- Na3PbCl6 (P2_1/c): ML-HSE06 hybrid DFT predicted band gap Eg 0.89 eV
- SnClBr (P-3m1): ML-HSE06+D3 predicted band gap Eg 2.83 eV
- Mg3Fe4(PO4)6 (P-1): ML-HSE06 hybrid DFT predicted band gap Eg 3.75 eV
- Ba2YPO6 (Fm-3m): ML-HSE06 hybrid DFT predicted band gap Eg 5.74 eV
- CeTeF6 (P2_1): ML-HSE06 hybrid DFT predicted band gap Eg 1.90 eV
- NdScGaAlO6 (P-1): ML-HSE06 hybrid DFT (remark: 4f levels left out) predicted band gap Eg 6.42 eV
- Ba4CoFeN4 (I4/mmm): ML-HSE06 hybrid DFT predicted band gap Eg 0.56 eV
- Zr8Mo4O16(NO4)(AsO4)7 (P1): ML-HSE06 hybrid DFT predicted band gap Eg 4.36 eV
- CaSn5Br12 (C2/m): ML-HSE06 hybrid DFT predicted band gap Eg 2.89 eV
- Na2TePbO6 (P2/c): ML-G0W0 with spin-orbit coupling predicted band gap Eg 3.23 eV
- Sc3ZrO (R3m): ML-HSE06 hybrid DFT predicted band gap Eg 0.00 eV
- Na2PdRh2Se2S4 (C2/m): ML-HSE06 hybrid DFT predicted band gap Eg 1.25 eV
- K16InBi7Cl40 (Cm): ML-HSEsol predicted band gap Eg 4.29 eV
- Rb4OI2 (I4/mmm): ML-HSE06 hybrid DFT predicted band gap Eg 1.95 eV
- PtGaZrO5 (P2_1/c): ML-HSE06 hybrid DFT predicted band gap Eg 1.69 eV
- Ba3RhO5 (P4/mbm): ML-DD-RSH-CAM with spin-orbit coupling predicted band gap Eg 2.33 eV
- Ba2UVCo2S8 (P-3m1): ML-HSE06 hybrid DFT predicted band gap Eg 1.08 eV
- Ba2YAg5Te6 (C2/m): ML-GW (G₀W₀@r2SCAN) predicted band gap Eg 1.67 eV
- YZrGe4 (Amm2): ML-HSE06 hybrid DFT predicted band gap Eg 0.00 eV
- TlCaBrF2 (Cmcm): ML-HSE06 hybrid DFT predicted band gap Eg 4.61 eV
- Sn2VAlO6 (P2_1/c): ML-HSE06 hybrid DFT predicted band gap Eg 1.65 eV
- Ca6AsIr2O9 (P3_121): ML-HSE06 hybrid DFT predicted band gap Eg 0.79 eV
- PtSiO4 (Fdd2): ML-HSE06 hybrid DFT predicted band gap Eg 2.98 eV
- LiAgGa2S4 (P-1): ML-HSE06 hybrid DFT predicted band gap Eg 3.07 eV